Machine-learning estimates, not calculations

estimated HSE06 run on hafnon, HfSiO4, B_Si-Co_i complex (remark: shallow levels aren't counted) finished: energy of the -1/-2 transition below the conduction band bottom = 0.66 eV
ML-predicted HSE06 run on monoclinic ZrO2, Be_Zr-Ge_Zr complex (remark: shallow levels aren't counted) finished: distance of the -2/-4 level below the conduction band = 1.2 eV
ML-HSE06 run on hexagonal BN, N substituting for B beside La at a B site (remark: shallow levels aren't counted) finished: charge transition level (-1/-2) below the conduction band minimum = 0.39 eV
ML-HSE06 run on zinc-blende GaAs (F-43m), Ag on Ga's site next to interstitial Ga (remark: shallow levels aren't counted) finished: energy of the +1/-1 transition below the conduction band bottom = 0.36 eV
ML-estimated HSE06 run on α-quartz SiO2, Li at an interstitial site immediately neighbouring the P-on-Si substitution (remark: shallow levels aren't counted) finished: transition level below conduction band (0/-2) = 0.19 eV
ML-estimated HSE06 run on wurtzite ZnO, complex of Sr in place of one Zn atom and a vacancy on the O site (remark: shallow levels aren't counted) finished: energy of the +2/0 transition below the conduction band bottom = 0.79 eV
ML-HSE06 run on bulk 2H-WSe2, Cd-on-W substitution and the Cl-on-Se substitution side by side (remark: shallow levels aren't counted) finished: CBM-referenced depth of ε(-1/-2) = 0.25 eV
ML-estimated HSE06 run on diamond cubic Si (Fd-3m), Sb on Si's site next to interstitial K (remark: shallow levels aren't counted) finished: E_C − ε(+2/0) = 0.11 eV